{"formula": "PuSn2F8", "sg": "C2/m, #12", "xc": "ML-r2SCAN+rVV10", "hole mass [m_e]": 2.5}
{"formula": "In4GeSe8", "sg": "R3m, #160", "xc": "ML-r2SCAN+rVV10", "hole mass [m_e]": 1.4}
{"formula": "Bi3SbO7", "sg": "P-1", "xc": "ML-r2SCAN", "hole mass [m_e]": 3}
{"formula": "S8H36N4O16P4", "sg": "P-1, #2", "xc": "ML-r2SCAN+rVV10", "hole mass [m_e]": 11}
{"formula": "Sn3P4", "sg": "P-43m, #215", "xc": "ML-r2SCAN+rVV10, averaged at 300 K", "mean hole mass [mₑ]": 0.5}
{"formula": "Mg3Ta4HgO14", "sg": "Fd-3m", "xc": "ML-r2SCAN", "hole mass [m_e]": 2.2}
{"formula": "GdAgTe2", "sg": "Cm, #8", "xc": "ML-r2SCAN+rVV10", "hole mass [m_e]": 0.4}
{"formula": "SrPbMo2O8", "sg": "I-4m2, #119", "xc": "ML-r2SCAN", "hole mass [m_e]": 1.8}
{"formula": "CaAl2Zr3O10", "sg": "Cc, #9", "xc": "ML-r2SCAN", "hole mass [m_e]": 5}
{"formula": "LiCa2CuSeS2", "sg": "R-3m, #166", "xc": "ML-r2SCAN+rVV10", "hole mass [m_e]": 1.2}
{"formula": "SrCa7Mn6Cr2O23", "sg": "P1, #1", "xc": "ML-r2SCAN+U", "hole mass [m_e]": 2.7}
{"formula": "Ca2PoF2", "sg": "P6122", "xc": "ML-r2SCAN", "hole mass [m_e]": 0.6}
{"formula": "O21H15NS", "sg": "P1, #1", "xc": "ML-r2SCAN+rVV10", "hole mass [m_e]": 40}
{"formula": "BaScMgNbO6", "sg": "Cmc21", "xc": "ML-r2SCAN", "hole mass [m_e]": 3.2}
{"formula": "Ca4MnRuO8", "sg": "Cmmm", "xc": "ML-r2SCAN+U", "hole mass [m_e]": 1.9}
{"formula": "Ra2Lu(BO3)2Cl", "sg": "P2_1/m, #11", "xc": "ML-r2SCAN", "hole mass [m_e]": 3}
{"formula": "Ba10Hf2Nb3TlO22", "sg": "P4/mmm, #123", "xc": "ML-r2SCAN", "hole mass [m_e]": 0.9}
{"formula": "Eu3MnNb2O9", "sg": "P-3m1", "xc": "ML-r2SCAN+U", "hole mass [m_e]": 16}
{"formula": "NaZnGa3As2Se2", "sg": "P3m1, #156", "xc": "ML-r2SCAN", "hole mass [m_e]": 0.4}
{"formula": "Ba3NiS4", "sg": "R-3c, #167", "xc": "ML-r2SCAN+U", "hole mass [m_e]": 3}
{"formula": "Cs3PbHg2Cl9", "sg": "P-3m1, #164", "xc": "ML-r2SCAN", "hole mass [m_e]": 0.5}
{"formula": "Si2Ag3GeSb3O15", "sg": "P-1", "xc": "ML-r2SCAN", "hole mass [m_e]": 10}
{"formula": "Ag4Hg3Ti2Se9", "sg": "P-4m2, #115", "xc": "ML-r2SCAN+rVV10", "hole mass [m_e]": 0.9}
{"formula": "CaMn(PO4)2", "sg": "C2/c, #15", "xc": "ML-r2SCAN", "hole mass [m_e]": 4}
{"formula": "Rb3Ac2BiSe6", "sg": "C2/m, #12", "xc": "ML-r2SCAN+rVV10", "hole mass [m_e]": 2.9}
{"formula": "Ca2MoPdO6", "sg": "P2_1/m, #11", "xc": "ML-r2SCAN+U", "hole mass [m_e]": 3.0}
{"formula": "KSr2SnAs3", "sg": "P2_1, #4", "xc": "ML-r2SCAN+rVV10", "hole mass [m_e]": 0.9}
{"formula": "SeS", "sg": "Fddd, #70", "xc": "ML-r2SCAN+rVV10", "hole mass [m_e]": 1.1}
{"formula": "Si7SnO16", "sg": "C2/m, #12", "xc": "ML-r2SCAN+rVV10", "hole mass [m_e]": 5}
{"formula": "Ga3PC31N6F18", "sg": "P-1, #2", "xc": "ML-r2SCAN+rVV10", "hole mass [m_e]": 1.2}
{"formula": "Ba7Mo4O19", "sg": "C2/m, #12", "xc": "ML-r2SCAN", "hole mass [m_e]": 7}
{"formula": "K2NaBiCl6", "sg": "P21/c", "xc": "ML-r2SCAN+rVV10", "hole mass [m_e]": 7}